ML-r²SCAN with hybrid band edges gives a-In0.9Zr0.1O1.55/4H-SiC (remark: a learned potential made the glass; this method failed a lab check) a ΔE_c (barrier for electrons) of -1.8 eV.

ML-r²SCAN gives orthorhombic Ni2ZnMnHo2B9 (Cmcm) (remark: without LO-TO splitting) a highest optical phonon frequency at Γ of 968 cm-1.